Machine-learning estimates, not calculations

At the ML-predicted r2SCAN+rVV10 level, Ni(001) on Si-ended CoSi(111) (FeSi structure) (remark: this method has passed no lab check, and failed one on pairs that react) shows a work of separation of 4.32 J/m^2.
At the ML-predicted r2SCAN+rVV10 level, Cmcm ScGe2(021) on Pm-3m SrZrO3(110) (remark: this method failed a lab check: work of separation) shows a work of separation of 1.36 J/m^2.
According to ML-predicted r2SCAN+rVV10, Pm-3m Pd3Sn(111) on Fm-3m Co2MnGa(100) has a work of separation of 3.69 J/m^2.
According to ML-predicted r2SCAN+rVV10, the Pm-3m BaSnO3 (110)/Cmcm NaAlF4 (010) interface has a work of separation of 0.45 J/m^2.